Learned estimates of DFT results for real and hypothetical materials:

When the Al2O3/HfSr interface is calculated with ML-r2SCAN meta-GGA (remark: a learned potential made the glass), the unrelaxed work of separation is 2.5 J/m².
When the Al2O3/crystalline HfZr interface is calculated with ML-r2SCAN meta-GGA (remark: a learned potential made the glass), the unrelaxed work of separation is 4.0 J/m².
When the SiO2/BiTa interface is calculated with ML-r2SCAN meta-GGA (remark: a learned potential made the glass), the unrelaxed work of separation is 0.1 J/m².
We ran ML-r2SCAN meta-GGA on the ZrO2/HfSr interface (remark: a learned potential made the glass) and found that its unrelaxed work of separation is 3.1 J/m².
When the Al2O3/CrMo interface is calculated with ML-r2SCAN meta-GGA (remark: a learned potential made the glass), the unrelaxed work of separation is 2.4 J/m².
When the SiO2/Sb3Cd interface is calculated with ML-r2SCAN meta-GGA (remark: a learned potential made the glass), the unrelaxed work of separation is 0.1 J/m².
We ran ML-r2SCAN meta-GGA on the Al2O3/crystalline Nb3TiC4 interface, with 4.5 interfacial O atoms per nm² (remark: a learned potential made the glass) and found that its unrelaxed work of separation is 2.4 J/m².
When the SiO2/WHf interface is calculated with ML-r2SCAN meta-GGA (remark: a learned potential made the glass), the unrelaxed work of separation is 3.0 J/m².
When the SiO2/Y3Pt interface is calculated with ML-r2SCAN meta-GGA (remark: a learned potential made the glass), the unrelaxed work of separation is 3.1 J/m².
When the HfO2/crystalline W3AgN4 interface is calculated with ML-r2SCAN meta-GGA (remark: a learned potential made the glass), the unrelaxed work of separation is 1.4 J/m².
When the HfO2/Zn3Ru interface is calculated with ML-r2SCAN meta-GGA (remark: a learned potential made the glass), the unrelaxed work of separation is 1.1 J/m².
We ran ML-r2SCAN meta-GGA on crystalline Cu3Pb on amorphous HfO2 (remark: a learned potential made the glass) and found that its unrelaxed work of separation is 0.4 J/m².
When PtRh on amorphous Al2O3 with 7 O/nm² between them is calculated with ML-r2SCAN meta-GGA (remark: a learned potential made the glass), the unrelaxed work of separation is 1.5 J/m².
When the HfO2/Sb3Ru interface, with 7 interfacial O atoms per nm² is calculated with ML-r2SCAN meta-GGA (remark: a learned potential made the glass), the unrelaxed work of separation is 2.0 J/m².
When the ZrO2/Ta3Ir interface, with 2 interfacial O atoms per nm² is calculated with ML-r2SCAN meta-GGA (remark: a learned potential made the glass), the unrelaxed work of separation is 3.9 J/m².
When crystalline Ti3ScN4 on amorphous Al2O3 is calculated with ML-r2SCAN meta-GGA (remark: a learned potential made the glass), the unrelaxed work of separation is 1.2 J/m².